Predictions of a model fitted to DFT for known or invented materials (not calculations).

Calculations on RbNbF$_{4}$·2H$_{2}$O in C2/c, no. 15 with ML-r2SCAN+U and HSE06 yield an ε(0) of 6.09. Calculations on Pb3Zn3UO6(PO4)2 in P321 with ML-DFT (r2SCAN) yield an ε(0) of 20.0. With ML-r2SCAN+U and HSE06, we obtain for CrMnPO$_{6}$ in P4$_{2}$nm, no. 102 an ε(0) of 13.8. Calculations on LuNO$_{5}$H$_{2}$ in P2$_{1}$, no. 4 with ML-r2SCAN+rVV10 and HSE06 yield an ε(0) of 7.4. Calculations on Co$_{3}$As$_{4}$O$_{6}$F$_{6}$ in R3, no. 146 with ML-r2SCAN+U and HSE06 yield an ε(0) of 6.7. With ML-DFT (r2SCAN), we obtain for HfCS3O13 in P1 an ε(0) of 7.0. With ML-DFT (r2SCAN), we obtain for GaScZnO$_{4}$ in P2/m, no. 10 an ε(0) of 15.5. With ML-r2SCAN and HSE06, we obtain for CaAs2Br6F6 in Pbcm an ε(0) of 5.62. With ML-r2SCAN+U, we obtain for BaSnSi₂O₆ in Cmcm an ε(0) of 9.5. With ML-r2SCAN+U, with HSE06's ε∞, we obtain for MoMnBaO$_{6}$ in P312, no. 149 an ε(0) of 19.2. With ML-r2SCAN+U and HSE06, we obtain for FeLaF$_{6}$ in P$\bar{1}$, no. 2 an ε(0) of 12.7. With ML-DFT (r2SCAN), we obtain for Mo$_{2}$GdCsO$_{8}$ in P2/c, no. 13 an ε(0) of 10.1. With ML-r2SCANh, we obtain for NpLi$_{6}$RbO$_{6}$ in R$\bar{3}$m, no. 166 an ε(0) of 9.7. Calculations on ZnMg$_{2}$S$_{3}$ in Cc, no. 9 with ML-DFT (r2SCAN) yield an ε(0) of 7.0. With ML-DFT (r2SCAN), we obtain for Si4O8Se in P1 an ε(0) of 4.67. With ML-DFT (r2SCAN), we obtain for ordered Al$_{0.6}$In$_{0.4}$CuTe$_{0.4}$Se$_{0.6}$S in I2$_{1}$2$_{1}$2$_{1}$, no. 24 an ε(0) of 10.6. Calculations on Na3POSe3 in Cmc21 with ML-DFT (r2SCAN) yield an ε(0) of 7.7. Calculations on Hg$_{6}$Si$_{2}$Te$_{7}$ in C2/m, no. 12 with ML-DFT (r2SCAN) yield an ε(0) of 22.4. Calculations on LaWN3 in R3c with ML-hybrid DFT (HSE06) yield an ε(0) of 72. Calculations on BaGd2MgSi2O9 in Fd-3m with ML-r2SCAN and HSE06 yield an ε(0) of 18.4. Calculations on MnCaSrK$_{2}$F$_{8}$ in P$\bar{1}$, no. 2 with ML-r2SCAN+U and HSE06 yield an ε(0) of 8.5. With ML-r2SCAN and r2SCAN+rVV10, we obtain for Fr2Te3 in Cmc21 an ε(0) of 10.4. With ML-DFT (r2SCAN), we obtain for In$_{5}$Y$_{3}$S$_{12}$ in P2$_{1}$/m, no. 11 an ε(0) of 19.3. With ML-hybrid DFT (HSE06), we obtain for NbO$_{5}$As in P4/nmm, no. 129 an ε(0) of 12.9.